compound, method, remark, valence-band offset (first layer minus the second layer) [eV]
"NaNbO3/BaxPb1−xZrO3 (x = 0.5) heterojunction, pseudomorphic on KNbO3(001)", an ML model of a dielectric-dependent hybrid+SOC, this method failed a lab check, -0.60
"PbHfxSn1−xO3 (x = 0.25)/SrHfO3 heterojunction, pseudomorphic on LSAT(001)", an ML model of a dielectric-dependent hybrid+SOC, this method failed a lab check, 1.01
NaNbO3/BaZrO3 on KTaO3(001), an ML model of a dielectric-dependent hybrid+SOC, this method failed a lab check, 0.34
"β-(AlxGa1−x)2O3 (x = 0.625)/β-AlxIn1−xGaO3 (x = 0.75) heterojunction, pseudomorphic on β-Al1.25In0.25Ga0.5O3(−201)", an ML model of a dielectric-dependent hybrid+SOC, this method failed a lab check, -0.38
"NaSbO3/BaxSr1−xZrO3 (x = 0.5) heterojunction, pseudomorphic on NaSbO3(001)", an ML model of a dielectric-dependent hybrid+SOC, this method failed a lab check, -0.71
"BiYO3/SrSnxTi1−xO3 (x = 0.5) heterojunction, pseudomorphic on La0.5Y0.5Ga0.5Sc0.5O3(001)", an ML model of a dielectric-dependent hybrid+SOC, this method failed a lab check, 1.47
"SrTixGe1−xO3 (x = 0.75)/LaAlxGa1−xO3 (x = 0.5) heterojunction, pseudomorphic on KTaO3(001)", an ML model of a dielectric-dependent hybrid+SOC, this method failed a lab check, 0.15
β-AlIn0.25Ga0.75O3/β-Lu2O3 on β-Al1.25Ga0.75O3(010), an ML model of a dielectric-dependent hybrid+SOC, this method failed a lab check, -0.71
"BaZrO3/KTaO3 heterojunction, pseudomorphic on PbSnO3(001)", an ML model of a dielectric-dependent hybrid+SOC, this method failed a lab check, -0.35
β-AlIn0.25Ga0.75O3/β-Al1.5In0.5O3 on β-Al1.25Ga0.75O3(010), an ML model of a dielectric-dependent hybrid+SOC, this method failed a lab check, 0.16
"SrHfxGe1−xO3 (x = 0.25)/AgNbxSb1−xO3 (x = 0.75) heterojunction, pseudomorphic on SrTiO3(001)", an ML model of a dielectric-dependent hybrid+SOC, this method failed a lab check, -0.66
"CaZrxSn1−xO3 (x = 0.5)/PbHfO3 heterojunction, pseudomorphic on Ba0.5Ca0.5TiO3(001)", an ML model of a dielectric-dependent hybrid+SOC, this method failed a lab check, -1.46